Machine-learning estimates, not calculations

We ran ML-estimated r2SCAN+rVV10 on Im-3m Li(111) on R-3m BaTiF6(11-20) (remark: this method failed a lab check: work of separation) and found that its work of separation W<sub>sep</sub> is 1.45 J m⁻². We ran ML-estimated r2SCAN+rVV10 on the MoC (10-10)/Zr<sub>5</sub>Al<sub>3</sub>C (0001) interface and found that its work of separation W<sub>sep</sub> is 4.47 J m⁻².